Machine-learning estimates (not first-principles results)

ML-r²SCAN predicts that GdSiBO5 in P21/c has a bulk modulus of 160 GPa.